A fitted model's guesses for known or invented materials (not first-principles results):

ML-r2SCAN with HSE06 band edges predicts that Ca vacancy in CaTiO3 [Pnma] (in the growth that favours it most) (remark: further charges may be stable) has a formation energy with Fermi level in mid gap of 1.5 eV.
ML-r2SCAN+rVV10 with HSE06 band edges predicts that Ca₃SnO(100) grown on AlF₃(01-12) has a valence offset (film less substrate) of 7.0 eV.
ML-r2SCAN gives the (101) facet of orthorhombic SrV [Cmcm] a work function of 2.7 eV.
ML-r2SCAN predicts that tetragonal Zr₂InSb₃ [P-4m2] has a bulk modulus of 90 GPa.
ML-r2SCAN+rVV10 with HSE06 band edges gives Au(111)/WO₃(001) (remark: this method failed a lab check) an electron barrier of -0.4 eV.
ML-HSE06+SOC gives the interface of Zn₀.₅Mg₀.₅S₀.₀₆₂₅Se₀.₉₃₇₅ with Cd₀.₃₁₂₅Mg₀.₆₈₇₅S, strained to Ge (001) (remark: this method failed a lab check) a hole barrier from the first layer into the second of 0.8 eV.
ML-r2SCAN predicts that a BaGe/Ge(111) Schottky contact has an interface energy of 0.3 J/m².
ML-r2SCAN predicts that orthorhombic ZrNbTe [Pnma] has a formation energy of -0.5 eV per atom.
ML-r2SCAN+rVV10 predicts that the (011) facet of monoclinic C₆H₃ClF₃NO [P2₁/c] has an ionization potential of 6.2 eV.
ML-r2SCAN+rVV10 predicts that Ag(110) with a Co₂FeAl(110) overlayer (remark: this method failed a lab check) has a work of separation of 2.6 J/m².
ML-r2SCAN+U and HSE06 predicts that orthorhombic AgTiF₄ [Pbcn] has an electronic permittivity of 2.6.
ML-r2SCAN predicts that a neutral S vacancy in orthorhombic RbIr₂S₄ [Pmmn] (S-rich conditions) has a formation energy of 2.1 eV.
ML-r2SCAN predicts that Al₂O₃ with a crystalline Ti₃Mg metal gate, interfacial oxygen 4.5 nm⁻² (remark: a learned potential made the glass) has a unrelaxed work of separation of 2.8 J/m².
ML-r2SCAN+rVV10 gives amorphous Ge41Ti27Hf17Si15 oxynitride with 42% N (remark: a learned potential made the glass) a formation energy of -2.0 eV/atom.
ML-r2SCAN predicts that a neutral Si vacancy in tetragonal Re₂Si [I4/mcm] (Si-rich conditions) has a formation energy of 2.0 eV.
ML-r2SCAN predicts that orthorhombic Fe₃HgN [Pmm2] has a predicted band gap of 0.0 eV.
ML-HSE06 gives monoclinic Fr₂Li₂P₂S₆ [C2/m] a predicted band gap of 3.6 eV.
ML-r2SCAN predicts that monoclinic Sc₃CaN [Pm] has a formation energy of -0.7 eV per atom.
ML-r2SCAN gives tetragonal BaPdZn [P4/nmm] a shear modulus of 13 GPa.
ML-r2SCAN+rVV10 with HSE06 band edges predicts that Ti₅Te₄(110)/CeO₂(111) (remark: this method failed a lab check) has an electron barrier of 0.7 eV.
ML-r2SCAN with HSE06's shift gives amorphous Si68Al22Ca10 oxynitride with 15% N (remark: a learned potential made the glass; this method failed a lab check) a predicted Tauc gap of 6.0 eV.
ML-r2SCAN predicts that orthorhombic Te₃OS₅ [Cmc2₁] has a bulk modulus of 17 GPa.
ML-r2SCAN+U, with HSE06's ε∞ predicts that monoclinic NaNb₃Te₄O₁₆ [P2₁/m] has a static dielectric constant of 33.
ML-r2SCAN+rVV10 with HSE06 band edges predicts that PtF₄(010) grown on HfSnO₄(101) [P-1] [baddeleyite (-101)], lattice match 2 has a valence offset (film less substrate) of -0.4 eV.
ML-HSE06 predicts that orthorhombic Li₂SiO₃ [Cmc2₁] has an electronic permittivity of 2.5.
ML-r2SCAN gives Pt at infinite dilution in fcc Cu a heat of solution from its element of -0.6 eV.
ML-HSE06 gives the (110) facet of monoclinic BaScF₅ [C2/c] (from the bulk band edges) an ionization potential of 9.5 eV.
an ML model of a learned potential predicts that amorphous Ta44Si36Y10Ti10 oxide has a density of 4.8 g/cm³.
ML-r2SCAN gives a neutral Ru vacancy in tetragonal TaNbMnRu [P4mm] (Ru-rich conditions) a formation energy of 2.1 eV.
ML-r2SCAN predicts that MgZn3Te4 [I-42m] has a shear modulus of 21 GPa.
ML-PBEsol gives Ca3Ge2P2Pd9 [P63/mmc] a shear modulus of 43 GPa.
ML-HSE06 predicts that tetragonal Mg₁₄SnSe₁₆ [I4/mmm] has a predicted band gap of 0.9 eV.